We used a machine-learned model to estimate what the named method would give for every value below; these are not calculations or measurements. Some random noise has been added.

With the ML-HSE06 functional, the association energy for neutral pair from neutral constituents (energy released on pairing) for the Pt-Zn pair (Pt$_\text{i}$–Zn$_\text{i}$) in zinc blende GaAs works out to 1.0 eV.
For the binding energy for neutral defects (> 0 is attractive) for Ca on La's site next to Hf on Al's site in rhombohedral LaAlO3 (R-3c), the ML-HSE06 value is about 4.36 eV.
ML-HSE06 | a Vac_Se-Co_Zn pair in zinc(II) selenide | binding energy of the complex (energy released on pairing) for neutral pair from neutral constituents | 1.53 eV
Evaluating the complex binding energy (positive if bound) for neutral pair from neutral constituents for Sr on Sn's site next to interstitial Al in alpha-SnO (P4/nmm) with ML-HSE06 gives about 0.9 eV.
For the pairing energy for neutral pair from neutral constituents (positive means attraction) for interstitial Cu next to interstitial Li in α-quartz SiO2 (P3221), the ML-HSE06 value is about 1.0 eV.
In ML-HSE06, the binding energy (positive = bound) for neutral defects associated with a defect pair of Zn incorporated on the In sublattice and Si incorporated on the In sublattice in bixbyite In2O3 is 2.51 eV.
The association energy (positive means attraction) for neutral defects obtained with ML-HSE06 for Nb on Zn's site next to interstitial Sc in zinc-blende ZnS (F-43m) is 1.78 eV.
System: a defect pair of a vanadium atom occupying a Sn lattice site and a S interstitial defect in tetragonal tin monoxide; functional: ML-HSE06; E_bind (> 0 is attractive) for neutral pair from neutral constituents: 2.58 eV.
Modelling the nearest-neighbour pair of a single Mo adatom and one Al atom adsorbed on the sheet in single-layer MoS<sub>2</sub> with ML-HSE06, one finds that the pair binding energy (energy of the isolated neutral defects minus that of the neutral pair) is 1.2 eV.
ML-HSE06 | N on O's site next to interstitial Au in alpha-quartz GeO2 (P3121) | binding energy (positive if they attract) (between neutral defects) | 2.1 eV
Based on ML-HSE06, the binding energy E$_b$ (positive = bound) for neutral defects for the F–Zn complex (F$_{\mathrm{O}}$–Zn$_{\mathrm{i}}$) in alpha-quartz silica (P3$_2$21) is estimated at 0.6 eV.
For a complex of fluorine at an interstitial site and a tellurium dopant on an oxygen site (F_i–Te_O) in hexagonal La2O3 (P-3m1), the binding energy of the complex (positive if bound) for neutral pair from neutral constituents at the ML-HSE06 level of theory is about -0.2 eV.
The ML-HSE06 prediction for the binding energy (cost of moving the two defects far apart, all species neutral) of the Se monovacancy in single-layer WSe<sub>2</sub> after capturing a single S adatom is 4.1 eV.
Density functional theory with ML-HSE06 puts the binding energy (positive if they attract) (between neutral defects) for the complex formed by a Cr dopant on a La site and a N interstitial defect in hexagonal La2O3 at about 2.86 eV.
